{"formula": "Y3BiSe6", "sg": "No. 36", "xc": "ML-r2SCAN+rVV10", "m_h [m₀]": 0.98}
{"formula": "Na2Au3F6", "sg": "R-3c", "xc": "ML-DFT (r2SCAN)", "plasma energy [eV]": 1.50}
{"formula": "AgAsO3", "sg": "No. 227", "xc": "ML-hybrid DFT (HSE06)", "estimated VBM–CBM gap [eV]": 1.41}
{"formula": "Ru(0001) deposited on orthorhombic perovskite-type SrSnO3(001)", "xc": "ML-r2SCAN+rVV10 with HSE06 band edges", "E_c − E_F at the interface [eV]": 0.33}
{"formula": "Nb5Sb4", "sg": "No. 87", "xc": "ML-PBEsol + spin-orbit coupling", "electron-phonon resistivity at 300 K [μΩ cm]": 50}
{"formula": "monolayer WSe2 on Ti(0001)", "xc": "ML-r2SCAN+rVV10 with HSE06 band edges", "remark": "this method failed a lab check", "E_c − E_F at the interface [eV]": 0.75}
{"formula": "BaAmO3", "sg": "No. 15", "case": "(13-1) face", "xc": "ML-DFT (r2SCAN)", "valence band maximum below the vacuum level [eV]": 3.85}
{"formula": "Tb2S3", "sg": "Pnma", "case": "Cl on S's site", "xc": "ML-hybrid DFT (HSE06)", "remark": "further charges may be stable; 4f levels left out", "(+/0) thermodynamic transition level above the valence band edge [eV]": 1.26}
{"formula": "Ba2HfS4(001)/NiTiO3(10-14) heterojunction, coincidence cell 2", "xc": "ML-r2SCAN+rVV10 with HSE06 band edges", "valence band discontinuity ΔE_v (positive if higher in Ba2HfS4) [eV]": 1.35}
{"formula": "a-Si0.81Al0.12Y0.07O0.8N0.74", "xc": "ML-r2SCAN with HSE06's shift", "remark": "a learned potential made the glass; this method failed a lab check", "estimated Tauc-plot optical bandgap [eV]": 4.94}
{"formula": "Mn4TaCo5", "sg": "No. 123", "xc": "ML-DFT (r2SCAN)", "G [GPa]": 112}
{"formula": "Pd2Ge/Si(111) metal-semiconductor junction", "xc": "ML-r2SCAN with HSE06 band edges", "remark": "this method failed a lab check", "E_c − E_F at the interface [eV]": 0.60}
{"formula": "UCoCu6SnGe2", "sg": "No. 59", "xc": "ML-DFT (r2SCAN)", "estimated VBM–CBM gap [eV]": 0.00}
{"formula": "AlAs0.5Sb0.5/In0.625Al0.0625Ga0.3125As on InP(001)", "xc": "ML-HSE06 + spin-orbit coupling", "remark": "this method failed a lab check", "conduction band discontinuity ΔE_c (positive if higher in In0.625Al0.0625Ga0.3125As) [eV]": -0.90}
{"formula": "amorphous As0.7Mg0.3O2.05 on GaN", "xc": "ML-r2SCAN with hybrid band edges", "remark": "a learned potential made the glass; this method failed a lab check", "conduction band discontinuity ΔE_c (positive if higher in As0.7Mg0.3O2.05) [eV]": 1.51}
{"formula": "BaBi2Se4", "sg": "P21/c", "xc": "ML-DFT (r2SCAN)", "remark": "without LO-TO splitting", "highest optical phonon frequency at Γ [1/cm]": 189}
{"formula": "Sr4TiSn17Pd3", "sg": "No. 160", "xc": "ML-DFT (r2SCAN)", "formation energy [eV/atom]": -0.38}
{"formula": "Cd2ZnTe2Se", "sg": "Immm", "xc": "ML-r2SCAN+rVV10", "electron band mass [m₀]": 0.126}
{"formula": "ZrAlGa", "sg": "Pnma", "xc": "ML-DFT (r2SCAN)", "formation energy [eV/atom]": -0.63}
{"formula": "NaLiSn2N2", "sg": "No. 8", "xc": "ML-hybrid DFT (HSE06)", "estimated VBM–CBM gap [eV]": 1.84}
{"formula": "a-B0.67Hf0.29Si0.04O1.25N0.27", "xc": "ML-DFT (r2SCAN)", "remark": "a learned potential made the glass", "dielectric constant κ (static)": 8.2}
{"formula": "a-P60H40 (density 2.476 g/cm³)", "xc": "ML-r2SCAN+rVV10", "remark": "a learned potential made the glass", "E_form [eV/atom]": 0.25}
{"formula": "HfRh3B", "sg": "No. 221", "case": "(110) face", "xc": "ML-DFT (r2SCAN)", "work function φ [eV]": 4.04}
{"formula": "trigonal Si3N4(10-10)/Na2PtO2(001) interface", "xc": "ML-r2SCAN+rVV10", "remark": "this method failed a lab check", "work per unit area to separate the interface into two free surfaces [J/m2]": 2.22}